Estimates, from a fitted model

For each compound: ML-estimated bandgap [eV]; ML-estimated mean atomic volume [Å³]; ML-estimated bulk modulus [GPa]; ML-estimated T_m [K]; ML-estimated enthalpy of formation from the elements [eV per atom]
Sr2Ni0.42Zn0.58TeO6 3.9, 12.59, 130, 1800, -2.3
Ta3CsS2O12 3.9, 15.22, 60, 1300, -2.4
AlP0.84N0.16 2.0, 18.53, 90, 2000, -0.8
TlAgSe4 1.3, 26.2, 26, 710, -0.14
Sn0.8Pb0.2P2H18C6Cl4 3.8, 12.30, 10, 350, -0.23
Mg0.71Mn0.29SiN2 4.4, 11.07, 180, 1900, -1.3
barium aluminum sulfide 5.0, 25.1, 38, 1600, -1.8
Na2ZnGe2S5.88Pb0.12 2.8, 23.1, 29, 930, -0.8
Zn0.3Ge2.7O4 3.7, 14.26, 62, 1100, -1.7
VAl6Hg3NbS17 2.2, 23.1, 32, 1200, -1.0
Ba3Au4S6 2.3, 26.4, 37, 1300, -1.1
Zn0.8Mg0.2Se (F-43m, cubic) 2.9, 23.3, 61, 1600, -1.0
Mn3Tl2S4 1.9, 22.6, 37, 1300, -0.80
PrRbSe4 1.7, 29.8, 34, 1200, -1.3
Ir0.67S1.7O0.3 1.4, 16.30, 120, 1300, -0.53
Cu2Zn0.3Cd0.7SnS4 1.4, 20.9, 67, 1200, -0.54
Sr2Co0.05Ni0.95MoS6 0.67, 20.7, 57, 1300, -1.3
Zn0.46Cd0.54WO4 3.8, 11.91, 140, 1400, -2.0
Cs6TeBr4 (P4/mnc) 4.0, 44.6, 13, 930, -1.8
In6O7 1.6, 14.68, 120, 1500, -1.7
FeH2NO5 (P21) 2.8, 10.06, 34, 580, -0.9
Rb4FeO3 1.9, 23.1, 33, 1100, -1.4
WTe0.1S1.9 1.9, 18.26, 58, 1600, -0.8
MgGeP2 2.1, 21.9, 71, 1300, -0.41
ZnHg3O2Cl4 2.8, 22.3, 32, 700, -0.9
Nb0.1Ti0.9TlSe2 0.61, 23.9, 41, 1200, -0.9
PdNiLa2O6 1.2, 12.20, 160, 1900, -2.4
CoC3Sb3 1.3, 20.1, 42, 820, 0.60
Rb2Cd3Ge2S8 2.9, 26.4, 26, 1100, -0.9
Ba0.02Pb0.98S 0.46, 26.3, 53, 1400, -0.54
Sc2PbO4 3.6, 13.37, 130, 1900, -3.1
K1.8Rb0.2ReH9 (P-62m, hexagonal) 5.6, 12.39, 17, 620, -0.24